Estimates for ideal, clean interfaces

compound  theory  remark  work of separation [J/m²]
film of Pa(110) (I4/mmm) on SrMg(110) (Pm-3m)  surrogate r2SCAN+rVV10  -  1.79
film of RuB2(001) (Pmmn) on PtSi(011) (Pnma)  surrogate r2SCAN+rVV10  -  3.11
film of Cs(111) (Im-3m) on Pd13Te3(111) (Fd-3m)  surrogate r2SCAN+rVV10  -  1.52
Re(0001)/Nb2C(01−12) (anti-CdI2 structure)  surrogate r2SCAN+rVV10  this method has passed no lab check, and failed one on pairs that react  4.08